Machine-learning estimates, not calculations

[ML-r2SCAN+rVV10] cubic BaF2(110) with a cubic YbHg(100) overlayer (remark: this method failed a lab check: work of separation): ideal work of separation (W_sep) = 0.84 J/m^2
[ML-r2SCAN+rVV10] cubic ScNiBi(110) with a face-centered cubic Ag(111) overlayer (remark: this method failed a lab check: work of separation): ideal work of separation (W_sep) = 1.72 J/m^2
[ML-r2SCAN+rVV10] CrSi2-type NbGe2(10-10) with a tetragonal BaNb4O6(001) overlayer: ideal work of separation (W_sep) = 1.72 J/m^2
[ML-r2SCAN+rVV10] tetragonal CuInS2(110) with a tetragonal NbTe4(110) overlayer (remark: this method failed a lab check: work of separation): ideal work of separation (W_sep) = 0.41 J/m^2
[ML-r2SCAN+rVV10] tetragonal Na2HgO2(001) with a cubic InSb(110) overlayer: ideal work of separation (W_sep) = 0.2 J/m^2
[ML-r2SCAN+rVV10] pyroxene-type BiGaO3(100) with an orthorhombic Rh2O3(100) overlayer: ideal work of separation (W_sep) = 1.58 J/m^2
[ML-r2SCAN+rVV10] I4/mcm Ba3SiO5(112) on Fddd Sc2S3(001): ideal work of separation (W_sep) = 0.7 J/m^2
[ML-r2SCAN+rVV10] Pnnm NiSb2(010) on P21/c NdS2(100) (remark: this method failed a lab check: work of separation): ideal work of separation (W_sep) = 0.71 J/m^2
[ML-r2SCAN+rVV10] 2H delafossite AgAlO2(11-20) with a β-Co(100) overlayer (remark: this method failed a lab check: work of separation): ideal work of separation (W_sep) = 1.62 J/m^2
[ML-r2SCAN+rVV10] B3 BeTe(110) with a face-centered cubic Ni(110) overlayer (remark: this method failed a lab check: work of separation): ideal work of separation (W_sep) = 1.87 J/m^2
[ML-r2SCAN+rVV10] hexagonal Sr(10-11) with a tetragonal CoSn2(101) overlayer: ideal work of separation (W_sep) = 1.63 J/m^2
[ML-r2SCAN+rVV10] MAX-phase Zr2InN(0001) with a cubic MgAu(110) overlayer: ideal work of separation (W_sep) = 2.92 J/m^2
[ML-r2SCAN+rVV10] Pbam Ru5Si3(010) on Cmc21 Bi2SiO5(110) (remark: this method failed a lab check: work of separation): ideal work of separation (W_sep) = 2.29 J/m^2
[ML-r2SCAN+rVV10] orthorhombic Zn2SnO4(010) [spinel (110)] with a cubic CaSe(100) overlayer: ideal work of separation (W_sep) = 1.08 J/m^2
[ML-r2SCAN+rVV10] tetragonal GeO2(101) with an α-Ti3SiC2(0001) overlayer (remark: this method failed a lab check: work of separation): ideal work of separation (W_sep) = 5.72 J/m^2
[ML-r2SCAN+rVV10] I-42d AgGaS2(101) on I4/mmm Sr2ZnN2(001): ideal work of separation (W_sep) = 0.68 J/m^2